Estimates for ideal, clean interfaces

{"compound": "SrCaGe (100) (Pnma) with a BaMg₂Bi₂ (10-11) (P-3m1) overlayer", "method": "ML-predicted r²SCAN+rVV10", "interfacial work of separation [J/m2]": 0.88}
{"compound": "Ti-ended aluminium diboride-type TiB₂ (0001)/La (001) interface", "method": "ML-predicted r²SCAN+rVV10", "remark": "this method has passed no lab check, and failed one on pairs that react", "interfacial work of separation [J/m2]": 2.63}
{"compound": "InP (110) (F-43m) with a Ti₈C₅ (01-15) (R-3m) overlayer", "method": "ML-predicted r²SCAN+rVV10", "remark": "this method failed a lab check: work of separation", "interfacial work of separation [J/m2]": 2.23}
{"compound": "HfRu (111) (Pm-3m) with a Pd₃Te₂ (010) (Cmcm) overlayer", "method": "ML-predicted r²SCAN+rVV10", "interfacial work of separation [J/m2]": 3.48}
{"compound": "Ag₄SiO₄ (101) (P4₂/n) with a Sb (0001) (R-3m) overlayer", "method": "ML-predicted r²SCAN+rVV10", "remark": "this method failed a lab check: work of separation", "interfacial work of separation [J/m2]": 0.99}
{"compound": "Pm-3m ScPd3(100) on I41/a SrMoO4(001)", "method": "ML-predicted r²SCAN+rVV10", "remark": "this method failed a lab check: work of separation", "interfacial work of separation [J/m2]": 1.42}
{"compound": "AuSn (0001) (P6₃/mmc) with a ZrMo₂ (100) (Fd-3m) overlayer", "method": "ML-predicted r²SCAN+rVV10", "interfacial work of separation [J/m2]": 3.65}
{"compound": "Pm-3m NbIr3(111) on R-3m Sr3V2O8(0001)", "method": "ML-predicted r²SCAN+rVV10", "remark": "this method failed a lab check: work of separation", "interfacial work of separation [J/m2]": 1.28}
{"compound": "V (100) (Im-3m) with a CoSi₂ (110) (Fm-3m) overlayer", "method": "ML-predicted r²SCAN+rVV10", "interfacial work of separation [J/m2]": 4.03}
{"compound": "ζ-Fe2N-type Mo₂C (110)/Pd (111) interface", "method": "ML-predicted r²SCAN+rVV10", "remark": "this method has passed no lab check, and failed one on pairs that react", "interfacial work of separation [J/m2]": 4.21}
{"compound": "CoSn₂ (100) (I4/mcm) with a NbAu₂ (11-20) (P6/mmm) overlayer", "method": "ML-predicted r²SCAN+rVV10", "interfacial work of separation [J/m2]": 2.36}
{"compound": "I4/mmm ZrAl3(001) on I4/mmm Th2N2Te(101)", "method": "ML-predicted r²SCAN+rVV10", "remark": "this method failed a lab check: work of separation", "interfacial work of separation [J/m2]": 1.1}
{"compound": "Y(0001) on SrHfO3(001) (orthorhombic perovskite structure)", "method": "ML-predicted r²SCAN+rVV10", "remark": "this method failed a lab check: a work of adhesion's change between two substrates", "interfacial work of separation [J/m2]": 1.78}
{"compound": "NiSb₂ (101) (Pnnm) with an YPt₂ (111) (Fd-3m) overlayer", "method": "ML-predicted r²SCAN+rVV10", "interfacial work of separation [J/m2]": 2.31}
{"compound": "Be(0001) on TaN(11−20) (ε-TaN structure)", "method": "ML-predicted r²SCAN+rVV10", "remark": "this method has passed no lab check, and failed one on pairs that react", "interfacial work of separation [J/m2]": 1.95}
{"compound": "NdOCl (001) (P4/nmm) with a Nb (110) (Im-3m) overlayer", "method": "ML-predicted r²SCAN+rVV10", "remark": "this method failed a lab check: work of separation", "interfacial work of separation [J/m2]": 0.81}
{"compound": "cubic perovskite-type KTaO₃ (110)/W (110) interface", "method": "ML-predicted r²SCAN+rVV10", "remark": "this method failed a lab check: a work of adhesion's change between two substrates", "interfacial work of separation [J/m2]": 1.65}
{"compound": "I41md NbAs(001) on Cmcm YGe3(001)", "method": "ML-predicted r²SCAN+rVV10", "interfacial work of separation [J/m2]": 3.32}
{"compound": "TiSe₂ (0001) (P-3m1) with a Co₂Si (100) (Pnma) overlayer", "method": "ML-predicted r²SCAN+rVV10", "interfacial work of separation [J/m2]": 1.8}
{"compound": "Pr₂O₂S (01-11) (P-3m1) with a Hf₃Ge₂ (111) (P4/mbm) overlayer", "method": "ML-predicted r²SCAN+rVV10", "remark": "this method failed a lab check: work of separation", "interfacial work of separation [J/m2]": 1.55}
{"compound": "Mo₂B (101) (I4/mcm) with a Pd₅B₂ (100) (C2/c) overlayer", "method": "ML-predicted r²SCAN+rVV10", "interfacial work of separation [J/m2]": 3.92}
{"compound": "I4/mcm CoSn2(101) on I4/mcm CsN3(100)", "method": "ML-predicted r²SCAN+rVV10", "remark": "this method failed a lab check: work of separation", "interfacial work of separation [J/m2]": 0.32}
{"compound": "R-3 ZnPtF6(01-12) on Pnma BaBr2(001)", "method": "ML-predicted r²SCAN+rVV10", "interfacial work of separation [J/m2]": 0.37}
{"compound": "Ga₂Se₃ (010) (Cc) with a ZrTe (10-10) (P-6m2) overlayer", "method": "ML-predicted r²SCAN+rVV10", "remark": "this method failed a lab check: work of separation", "interfacial work of separation [J/m2]": 0.32}